# Properties predicted by machine learning for possibly hypothetical materials (not first-principles results)

With ML-DFT (r2SCAN), we obtain for NbCu2NaS4 (space group Ama2) an electronic part of the relative permittivity at the r²SCAN level of 4.95.

With ML-DFT (r2SCAN), we obtain for La2Cu3ZnAl4 (space group P-4m2) an estimated E_g of 0.00 eV.